A fitted model's guesses (not first-principles results)

ML-r2SCAN+rVV10 predicts that a (100) slab of MoTeSe (space group Pnnm, orthorhombic) has an E$_{vac}$ − E$_{VBM}$ of 5.16 eV.
ML-RPBE predicts that a (11-20) slab of In$_{18}$Co$_5$Sn$_{12}$Rh$_{25}$ (space group R3m, rhombohedral) has a RPBE-calculated hydrogen adsorption energy ΔE_H* of -0.44 eV.
an ML model of the study of a defect (r2SCAN+rVV10, against HSE06's band edges, with one trapped carrier's self-interaction removed) gives Pr on Ca's site in CaInS2Cl (space group P3m1) (remark: further charges may be stable) a mid-gap defect formation energy in the most favourable chemical-potential limit of -0.28 eV.
ML-HSE06 hybrid DFT predicts that CsAg$_2$BrCl$_2$ (space group P2$_1$/m, monoclinic) has an estimated band gap of 3.35 eV.